Estimates from a network trained on simulations for materials that may not exist

[ML-r2SCAN+rVV10 with HSE06 band edges] hexagonal Ti(0001) on a tetragonal MgF₂(100) substrate (remark: this method failed a lab check): electron barrier = 2.30 eV
[ML-r2SCAN+rVV10 with HSE06 band edges] R32 Ni3Se2(01-12) on Fm-3m BaS(100), fit 2 (remark: this method failed a lab check): electron barrier = 1.57 eV
[ML-r2SCAN+rVV10 with HSE06 band edges] Pm-3m AuZn(110) on R-3 CaMgC2O6(10-14) (remark: this method failed a lab check): electron barrier = 3.23 eV
[ML-r2SCAN+rVV10 with HSE06 band edges] cubic Nb₃Ge(110) on a tetragonal CuInSe₂(101) substrate (remark: this method failed a lab check): electron barrier = 0.07 eV
[ML-r2SCAN+rVV10 with HSE06 band edges] trigonal Ta₂N(101̄0) on a tetragonal GeO₂(100) substrate (remark: this method failed a lab check): electron barrier = -0.07 eV
[ML-r2SCAN+rVV10 with HSE06 band edges] Pmmn CuTe(001) on P63/mmc WSe2(0001) (remark: this method failed a lab check): electron barrier = 1.02 eV
[ML-r2SCAN+rVV10 with HSE06 band edges] Pa-3 PdAs2(110) on R-3m B(11-20) (remark: this method failed a lab check): electron barrier = 2.04 eV
[ML-r2SCAN+rVV10 with HSE06 band edges] Pm-3m RuAl(111) on P63mc CdS(10-10) (remark: this method failed a lab check): electron barrier = 0.26 eV
[ML-r2SCAN+rVV10 with HSE06 band edges] orthorhombic SrNbO₃(010) on a cubic CaSe(100) substrate (remark: this method failed a lab check): electron barrier = 0.75 eV
[ML-r2SCAN+rVV10 with HSE06 band edges] cubic Pt(100) on a cubic PbSe(111) substrate (remark: this method failed a lab check): electron barrier = -0.06 eV
[ML-r2SCAN+rVV10 with HSE06 band edges] cubic Bi₂Ru₂O₇(111) on an orthorhombic Ag₃AsS₄(010) substrate (remark: this method failed a lab check): electron barrier = 0.35 eV
[ML-r2SCAN+rVV10 with HSE06 band edges] cubic ZrN(100) on a rhombohedral TeO₃(011̄2) substrate, lattice match 2 (remark: this method failed a lab check): electron barrier = 0.03 eV